A fitted model's guesses for real and hypothetical materials (not calculations).

formula; space group; method; density [g/cm³]
hexagonal Mg5AgAu3; P6_3/mcm, #193; ML-r²SCAN; 8.30
orthorhombic Tm3Si2B2; Pbcm, #57; ML-r²SCAN; 8.22
monoclinic Pt4Cu2Zn; C2/m, #12; ML-r²SCAN; 16.4
monoclinic LiZn2Ga3Co2Hg2S12; P2_1/c, #14; ML-r2SCAN+rVV10; 4.58